Estimated by a model fitted to DFT

* wurtzite ZnO [P63mc], Ag on Zn's site next to Si on O's site: ML-DFT-HSE06 binding energy E$_{b}$ (energy cost of separating the pair) for neutral pair from neutral constituents 1.3 eV
* 4H-SiC [P63mc], Al on C's site next to P on Si's site: ML-estimated DFT-HSE06 binding energy E$_{b}$ (energy cost of separating the pair) for Fermi level in the middle of the gap 1.36 eV
* c-boron nitride, As at the B position next to C at the B position (As$_\text{B}$–C$_\text{B}$): ML-predicted DFT-HSE06 binding energy E$_{b}$ (energy cost of separating the pair) for neutral pair from neutral constituents 1.05 eV
* MgO [Fm-3m], Fe on Mg's site next to Na on Mg's site: ML-DFT-HSE06 binding energy E$_{b}$ (energy cost of separating the pair) for Fermi level in the middle of the gap 0.52 eV
* HfO$_{2}$ (hafnium oxide) [Pca2$_{1}$], Nb at the Hf position next to P at the Hf position (Nb$_\text{Hf}$–P$_\text{Hf}$): ML-estimated DFT-HSE06 binding energy E$_{b}$ (energy cost of separating the pair) for Nb$_\text{Hf}^{-2}$ + P$_\text{Hf}^{-3}$ -> (Nb$_\text{Hf}$–P$_\text{Hf}$)$^{-5}$ -0.1 eV
* fluorite calcium fluoride, Be interstitial next to the Be interstitial (Be$_\text{i}$–Be$_\text{i}$): surrogate DFT-HSE06 binding energy E$_{b}$ (energy cost of separating the pair) for Fermi level at the conduction band minimum 0.36 eV
* zinc-blende indium phosphide, As at the In position next to Ca at the In position (As$_\text{In}$–Ca$_\text{In}$): surrogate DFT-HSE06 binding energy E$_{b}$ (energy cost of separating the pair) for As$_\text{In}^{+1}$ + Ca$_\text{In}^{-1}$ -> (As$_\text{In}$–Ca$_\text{In}$)$^{0}$ 0.48 eV
* hexagonal La2O3 [P-3m1], Zr on La's site next to interstitial Mn: ML-DFT-HSE06 binding energy E$_{b}$ (energy cost of separating the pair) for Zr$_\text{La}^{+1}$ + Mn$_\text{i}^{+2}$ -> (Zr$_\text{La}$–Mn$_\text{i}$)$^{+3}$ 0.37 eV